an ML model of a dielectric-dependent hybrid+SOC gives the KTaO₃/SrₓPb₁₋ₓHfO₃ (x = 0.5) heterojunction, strained to YInO₃ (001) (remark: this method failed a lab check) a CBO (Sr₀.₅Pb₀.₅HfO₃ − KTaO₃) of 1.3 eV. ML-r2SCAN+D3 predicts that amorphous As42Ge15Te43 (remark: a learned potential made the glass) has a predicted electronic band gap ignoring tail states of 1.1 eV. ML-r2SCAN gives GaNbO₄ in P4̄2₁m an ε∞ of 5.2. an ML model of a dielectric-dependent hybrid+SOC gives the KNbₓSb₁₋ₓO₃ (x = 0.5)/SrZrₓSn₁₋ₓO₃ (x = 0.5) heterojunction, strained to AgNbO₃ (001) (remark: this method failed a lab check) a VBO (KNb₀.₅Sb₀.₅O₃ − SrZr₀.₅Sn₀.₅O₃) of 0.1 eV.